Output of a DFT surrogate for materials that may not exist:

We ran ML-r²SCAN+rVV10 on ScRuSb2 (P4/nmm) and found that its reflectivity at 633 nm is 58.2 %.

We ran ML-r2SCAN on InPdCu4 (C2/m) and found that its reflectivity at 633 nm is 68.4 %.

We ran ML-r2SCAN on orthorhombic SnAlPdSc (Pmmm, orthorhombic) and found that its reflectivity at 633 nm is 54.9 %.

When Ca4FeCo7Ge4C4 (P-3m1) is calculated with ML-r2SCAN, the reflectivity at 633 nm is 48.9 %.